Estimates for ideal, clean interfaces

Crystal	Functional	Remark	W_sep [J m-2]
Te (101̄0)/Ca₂SnO₄ (010) junction	ML-predicted r2SCAN+rVV10	-	0.82
P-62m TaN(11-20) on Pm-3m TiRu(100)	ML-predicted r2SCAN+rVV10	-	4.76
ZnWO₄ (010) covered by Al (111)	ML-predicted r2SCAN+rVV10	this method failed a lab check: a work of adhesion's change between two substrates	0.91
LaOF (100)/K₂S₃ (100) junction	ML-predicted r2SCAN+rVV10	-	0.45